Machine-learning estimates, not calculations

## HfN (100) deposited on Sc2Si2O7 (010)
ML-r2SCAN+rVV10 results
remark: this method failed a lab check: work of separation
work of interfacial separation: 1.85 J/m²

## CoSi2 (110) deposited on CaCO3 (21-34)
ML-r2SCAN+rVV10 results
remark: this method failed a lab check: work of separation
work of interfacial separation: 0.78 J/m²